Within ML-r2SCAN+rVV10, amorphous La72Al21Zr7 oxynitride with 20% N (remark: a learned potential made the glass) is found to have a material density of 5.73 g/cm^3.
Within ML-r2SCAN meta-GGA, amorphous Fe<sub>83</sub>B<sub>12</sub>Mo<sub>5</sub> (remark: a learned potential made the glass) is found to have a material density of 7.66 g/cm^3.
amorphous Te82Si13Al5 oxide was studied in ML-r2SCAN+rVV10 (remark: a learned potential made the glass), where its material density equals 5.15 g/cm^3.
amorphous Sb<sub>39</sub>Si<sub>15</sub>Te<sub>46</sub> was studied in ML-r2SCAN+rVV10 (remark: a learned potential made the glass), where its material density equals 5.35 g/cm^3.